Estimates for ideal, clean interfaces

compound & functional & remark & work of separation [J/m2] \\
\hline
HfSi (110)/Zr3Si (110) interface & ML-estimated r2SCAN+rVV10 & - & 3.6 \\
NbGe2 (10-11)/TiC (100) interface & ML-estimated r2SCAN+rVV10 & - & 2 \\
P3121 Te(10-10) on R-3m NaRhO2(10-14) & ML-estimated r2SCAN+rVV10 & - & 1 \\
Pb (111)/BeO2H2 (011) interface & ML-estimated r2SCAN+rVV10 & this method failed a lab check: work of separation & 0.3 \\